In place of calculations or measurements, all entries below give a machine-learned model's estimate of what the named method would yield. Some random noise has been added.

Modelling Ag(001) on TiC(001) with a sheet density of 2.7e14 chromium atoms per cm² trapped beneath the film (remark: not checked against measurements) with ML-predicted r²SCAN, one finds that the impurity-modified work of separation is 1.5 J m-2.
Evaluating the segregation energy (final minus initial energy as the dopant leaves the semiconductor interior for the best interface site) for the Zr_i defect at the boundary between Si(001) and a film of Mg (hcp) (remark: an idealized interface) with ML-predicted r²SCAN gives about -1.53 eV.
In the ML-predicted r²SCAN description of Zn(0001) bonded to HfSi(111) with an amount of oxygen equivalent to 0.17 ML in between (remark: not checked against measurements), the work of separation is 0.9 J m-2.
The table lists the ML-predicted r²SCAN segregation energy (energy change on moving the dopant from inside the semiconductor to its most stable interface site) for arsenic at a site normally held by Si in the interfacial region of amorphous Y2O3/Si(001) (remark: an idealized interface; a learned potential made the glass) as -0.5 eV.
Using ML-predicted r2SCAN+rVV10, we find that the relaxed film-substrate work of separation for the Rh(111)-on-ThO2(111) interface carrying hydrogen at a coverage of 1/3 ML (remark: this method failed a lab check: a work of adhesion's change between two substrates) is 1.0 J m-2.
Density functional theory with ML-predicted HSE06 puts the interstitial trapping energy for the dopant-decorated vacancy S4V in elemental silicon-I after capturing zinc at an interstitial site (remark: all defects neutral) at 0.8 eV.
Using ML-predicted HSE06, we find that the interstitial trapping energy (energy before capture minus energy after, neutral charge states throughout) for diamond cubic Si (Fd-3m) containing the Mo_i defect attached to a monovacancy with one N substituted in its first shell is 3.46 eV.
For Al on Sn's site next to Sb on O's site in alpha-SnO (P4/nmm), the ML-predicted HSE06 Eb for neutral defects (energy cost of separating the pair) is -0.26 eV.
